ML-r2SCAN meta-GGA predicts that AlLa on amorphous ZrO2 (remark: a learned potential made the glass; this method failed a lab check) has a metal gate effective work function of 3.6 eV. ML-r2SCAN meta-GGA predicts that Sr3Y on amorphous Al2O3 (remark: a learned potential made the glass; this method failed a lab check) has a metal gate effective work function of 3.3 eV.